Y₃Au₂/SiGe(100) interface by ML-DFT (r2SCAN) -> interfacial energy γ -0.75 J/m2
N14H15FO3Te [P-1] by ML-r2SCAN+rVV10 -> effective mass of electrons 5.7 m0
Al₀.₁₂₅In₀.₈₇₅As–GaSb₀.₁₂₅As₀.₈₇₅ heterointerface grown on InP(001) by ML-HSE06 + spin-orbit coupling (remark: this method failed a lab check) -> conduction band lineup (GaAs₀.₈₇₅Sb₀.₁₂₅ measured from In₀.₈₇₅Al₀.₁₂₅As) 0.18 eV
Zn₀.₀₆₂₅Mg₀.₉₃₇₅S₀.₇₅Se₀.₂₅–In₀.₅Al₀.₃₁₂₅Ga₀.₁₈₇₅As₀.₁₂₅P₀.₈₇₅ heterointerface grown on GaAs(001) by ML-HSE06 + spin-orbit coupling (remark: this method failed a lab check) -> conduction band lineup (In₀.₅Al₀.₃₁₂₅Ga₀.₁₈₇₅As₀.₁₂₅P₀.₈₇₅ measured from Zn₀.₀₆₂₅Mg₀.₉₃₇₅S₀.₇₅Se₀.₂₅) -0.14 eV
β-AlGaO₃–β-AlGa₀.₇₅In₀.₂₅O₃ heterointerface grown on β-Ga₂O₃(010) by an ML model of a dielectric-dependent hybrid + spin-orbit coupling (remark: this method failed a lab check) -> conduction band lineup (β-AlIn₀.₂₅Ga₀.₇₅O₃ measured from β-AlGaO₃) -0.47 eV
amorphous Cu60Ti14Al14B12 oxide by ML-r2SCAN with HSE06's shift (remark: a learned potential made the glass; this method failed a lab check) -> estimated Tauc gap 3.76 eV
tetragonal magnesium mercury zinc sulfide (Mg₂HgZnS₄) [I4̄2m, No. 121] by ML-DFT (r2SCAN) -> effective mass of electrons 0.242 m0
Mn3FeNb8O24 [P2] by ML-hybrid DFT (HSE06) -> electronic part of the relative permittivity (εel) 4.87
tetragonal Be₂GeSiAs₄ [I4̄, No. 82] by ML-DFT (r2SCAN) -> r2SCAN-calculated ε_inf 10.6
tetragonal Cs₃Cu₂AlMo₄O₁₆ [I4̄2d, No. 122] by ML-r2SCAN+U -> hole effective mass mp* 27.4 m0
monoclinic Hf₃Ta₉Te₈F₁₆ [Pm, No. 6] by ML-r2SCAN+D4 -> incompressibility 44.2 GPa
Ag4P3S4 [P-1] by ML-DFT (r2SCAN) -> hole effective mass mp* 1.27 m0